Estimates for ideal, clean interfaces

Formula, Theory, Remark, Result
Cu(001) deposited on rock salt-structured TiC(001), ML-r2SCAN+rVV10, "this method has passed no lab check, and failed one on pairs that react", interfacial cleavage energy 2.4 J/m²
cubic LaS(100)/orthorhombic V3B4(112) interface, ML-r2SCAN+rVV10, -, work of separation (WoS) 2 J/m²
Pm-3m TbZn(110) on P63/mmc NiAs(10-10), ML-r2SCAN+rVV10, -, work of separation (WoS) 2.6 J/m²
P6322 Ni3N(0001) on F-43m InSb(111)A, ML-r2SCAN+rVV10, this method failed a lab check: work of separation, work of separation (WoS) 2.5 J/m²
Sr(001) deposited on rock salt-structured MgO(001), ML-r2SCAN+rVV10, this method failed a lab check: a work of adhesion's change between two substrates, interfacial cleavage energy 0.2 J/m²
orthorhombic Zn2SnO4(010) [spinel (110)]/orthorhombic FeSe2(010) interface, ML-r2SCAN+rVV10, -, work of separation (WoS) 1.1 J/m²
Fm-3m Rh(110) on I41/amd WB(001), ML-r2SCAN+rVV10, -, work of separation (WoS) 4.8 J/m²
cubic SrTl(110)/cubic Rb2S(110) interface, ML-r2SCAN+rVV10, this method failed a lab check: work of separation, work of separation (WoS) 0.8 J/m²